Machine-learning estimates for possibly hypothetical materials (not simulated directly).

We ran ML-HSE06 on N$_{O}$ in Lu$_2$CaO$_4$ (space group #62) (remark: further charges may be stable) and found that its ε(−/0) − E$_v$ is 1.84 eV.
When an Al dopant on a Ti site in TiK2O3 (space group Cmcm, no. 63) is calculated with ML-DD-RSH-CAM (remark: further charges may be stable), the ε(−/0) − E$_v$ is 3.01 eV.
When F$_{i}$ in LaCO$_3$F (space group #13) is calculated with ML-HSE06 (remark: further charges may be stable), the ε(−/0) − E$_v$ is 1.32 eV.
When H$_{i}$ in ReI$_3$ (space group #11) is calculated with ML-r2SCAN+rVV10 with HSE06 band edges (remark: further charges may be stable), the ε(−/0) − E$_v$ is 1.01 eV.
When F$_{S}$ in BaS$_2$ (space group #15) is calculated with ML-r2SCAN+rVV10 with HSE06 band edges (remark: further charges may be stable), the ε(−/0) − E$_v$ is 1.04 eV.
We ran ML-r2SCAN with HSE06 band edges on V$_{As}$ in AlGe$_2$As (space group #25) (remark: further charges may be stable) and found that its ε(−/0) − E$_v$ is 0.34 eV.
We ran ML-HSE06 on Pa$_{Al}$ in Al$_2$O$_3$ (space group #12) (remark: further charges may be stable) and found that its ε(−/0) − E$_v$ is 6.18 eV.
When C$_{Te}$ in Cu$_2$AgCs$_3$Te$_2$S (space group #63) is calculated with ML-r2SCAN+rVV10 with HSE06 band edges (remark: further charges may be stable), the ε(−/0) − E$_v$ is 1.62 eV.
We ran ML-r2SCAN with HSE06 band edges on Sr$_{O}$ in W$_2$SrO$_7$ (space group #14) (remark: further charges may be stable) and found that its ε(−/0) − E$_v$ is 3.94 eV.
We ran ML-DD-RSH-CAM on Ga$_{O}$ in Au$_2$Sr$_4$BaO$_8$ (space group #139) (remark: further charges may be stable) and found that its ε(−/0) − E$_v$ is 3.32 eV.
When S on Si's site in GeSiS4 (space group I-4) is calculated with ML-DD-RSH-CAM (remark: further charges may be stable), the ε(−/0) − E$_v$ is 2.86 eV.
When Pa on Bi's site in Y12Bi3PaO28 (space group C2/m) is calculated with ML-r2SCAN with HSE06 band edges (remark: further charges may be stable), the ε(−/0) − E$_v$ is 1.16 eV.
We ran ML-DD-RSH-CAM on O vacancy in ScNbO4 (space group C2/c) (remark: further charges may be stable) and found that its ε(−/0) − E$_v$ is 5.18 eV.
We ran ML-r2SCAN+rVV10 with HSE06 band edges on N$_{S}$ in AlPS$_4$ (space group #112) (remark: further charges may be stable) and found that its ε(−/0) − E$_v$ is 1.23 eV.
When V$_{La}$ in La$_7$BiTe$_{12}$ (space group #12) is calculated with ML-r2SCAN+rVV10 with HSE06 band edges (remark: further charges may be stable), the ε(−/0) − E$_v$ is 0.40 eV.
We ran ML-r2SCAN with HSE06 band edges on N$_{O}$ in Ba$_2$P$_2$TeO$_9$ (space group #2) (remark: further charges may be stable) and found that its ε(−/0) − E$_v$ is 1.63 eV.